compound	space group	theory	bulk-to-shear modulus ratio
Cu₂Zn₅BO₇F₃	Pnma, orthorhombic	ML-r2SCAN	2.67
Mo₂V	P-3m1, trigonal	ML-r2SCAN	2.53
Co₂KSe₂	I4/mmm, tetragonal	ML-r2SCAN	1.65
BiPa₂YCF₁₂	P-1, triclinic	ML-r2SCAN	2.01
Cr₃Sr₄C₅	C2/m, monoclinic	ML-r2SCAN	2.23
SrYSi₄IrPt	I4/mmm, tetragonal	ML-r2SCAN	2.02
TiWGe	Cmcm, orthorhombic	ML-r2SCAN	2.01
SrLa4Mo5	P4/mmm	ML-r2SCAN	2.25